{"compound": "TlPd2Mg", "space_group": "#194", "method": "ML-r2SCAN, quasi-harmonic to first order", "αV/3 at room temperature (r2SCAN) [ppm/K]": 18}
{"compound": "Be4CdSe5", "space_group": "R3m", "method": "ML-r2SCAN, quasi-harmonic to first order", "αV/3 at room temperature (r2SCAN) [ppm/K]": 8}
{"compound": "Ga4Ti3Sc2", "space_group": "#14", "method": "ML-r2SCAN, quasi-harmonic to first order", "αV/3 at room temperature (r2SCAN) [ppm/K]": 10}
{"compound": "SiGe2", "space_group": "#215", "method": "ML-r2SCAN meta-GGA", "mean linear CTE at room temperature [ppm/K]": 5}
{"compound": "Pt6PdMg", "space_group": "#123", "method": "ML-r2SCAN, quasi-harmonic to first order", "αV/3 at room temperature (r2SCAN) [ppm/K]": 10}
{"compound": "V2Si", "space_group": "#140", "method": "ML-r2SCAN, quasi-harmonic to first order", "αV/3 at room temperature (r2SCAN) [ppm/K]": 7}
{"compound": "VSr2O4", "space_group": "#139", "method": "ML-r2SCAN, quasi-harmonic to first order", "αV/3 at room temperature (r2SCAN) [ppm/K]": 12}
{"compound": "PdScSr", "space_group": "#129", "method": "ML-r2SCAN, quasi-harmonic to first order", "αV/3 at room temperature (r2SCAN) [ppm/K]": 14}